Calculated results with some random noise added

* wurtzite AlN, substitutional Mg on the Al site as a nearest neighbour of the Zn-on-Al substitution: approximate HSE06 ε(+1/0) − E_V 0.32 eV
* α-Al2O3, first-neighbour pair formed by one F atom in place of a host O atom and one O atom in an interstitial position: approximate HSE06 (remark: the host may rearrange around F_O–O_i(+1); F_O–O_i(-1) has rearranged away from the named sites) +1/-1 ionization level above the VBM 2.14 eV
* HfZrO4 [Pc], O monovacancy and Sr on the Hf sublattice side by side, an ordered alloy: approximate HSE06 -1/-2 level relative to the VBM 5.39 eV
* fluorite CaF2, La_Ca-V_F complex: approximate HSE06 ε(0/-1) − E_V 8.69 eV
* wurtzite GaN, Ca_Ga-Sc_Ga pair: approximate HSE06 transition level above valence band (0/-1) 0.28 eV
* zircon, ZrSiO4, one Al atom in place of a host Si atom directly beside the Al-on-Si substitution: approximate HSE06 (remark: Al_Si–Al_Si(+2) can rearrange into a lower defect; the host may rearrange around Al_Si–Al_Si(+2); the host may rearrange around Al_Si–Al_Si(+1)) +2/+1 charge-state transition energy above the VBM 0.55 eV
* hafnon, HfSiO4, La_Hf substitution paired with Ti in place of one Hf atom: approximate HSE06 E(+1/0) − E_VBM 0.5 eV
* polar orthorhombic HfO2, nearest-neighbor pair of a C_O substitution and C replacing an O atom: approximate HSE06 (remark: a level of C_O–C_O may be missing) thermodynamic -1/-2 level above the valence band 4.45 eV
* diamond cubic Si, first-neighbour pair formed by the Bi_Si substitutional defect and the Au_Si substitutional defect: approximate HSE06 +1/0 thermodynamic level (from VBM) 0.29 eV
* m-ZrO2, nearest-neighbor pair of substitutional Ga on the Zr sublattice and a Ca_Zr substitution: approximate HSE06 (remark: the host may rearrange around Ca_Zr–Ga_Zr(-1)) ε(-1/-3) − E_V 2.33 eV
* beta-Si3N4, complex of a C atom occupying a N site and a P_Si substitution: approximate HSE06 +1/0 ionization level above the VBM 0.88 eV
* cubic Y2O3 [Ia-3], Zr_Y substitution beside a Ca_Y substitution: approximate HSE06 thermodynamic charge transition level (-1/-2) from the valence band 5.42 eV